Estimated by a model fitted to DFT

- α-Ti3AlC2(0001) on orthorhombic Cu2GeTe3(010): surrogate r2SCAN+rVV10 work of separation 2.66 J/m²